A fitted model's guesses for possibly hypothetical materials (not first-principles results)

With ML-r²SCAN+rVV10, we obtain for amorphous Sn48W23Na18Se11 oxide (remark: a learned potential made the glass) a formation energy of -1.9 eV/atom.
Calculations on V<sub>2</sub>Cr<sub>4</sub>C<sub>3</sub> [No. 38] with ML-DFT (r2SCAN) yield a formation energy of -0.2 eV per atom.
With ML-DFT (r2SCAN), we obtain for Nb3Ir20B6 [Fm-3m] a shear modulus of 152 GPa.
Calculations on Sr<sub>2</sub>Mg<sub>10</sub>Ga<sub>15</sub>Au<sub>3</sub> [No. 8] with ML-DFT (r2SCAN) yield a shear modulus of 30 GPa.
Calculations on the (20-1) surface of Be10Si2Ge3C5N20 [P2/m] with ML-r²SCAN+rVV10 yield a surface energy of 1.3 J/m².
With ML-r²SCAN and r²SCAN+rVV10, we obtain for beryllium fluoride [No. 6] a static dielectric constant of 3.6.
With ML-DFT (r2SCAN), we obtain for Pr<sub>5</sub>As<sub>2</sub>O<sub>10</sub>Cl (010) [No. 12] (remark: 4f levels left out) an ionization energy of 5.1 eV.
With ML-hybrid DFT (HSE06), we obtain for tin substituting for bismuth (Sn<sub>Bi</sub>) in ScNiBi [No. 216] (remark: further charges may be stable) a transition level above valence band (0/-1) of 0.0 eV.